Neural-network predictions

With ML-r2SCAN meta-GGA, we obtain for TaMo7PdAu3 (C2/m, #12) a plasma frequency of 3.73 eV.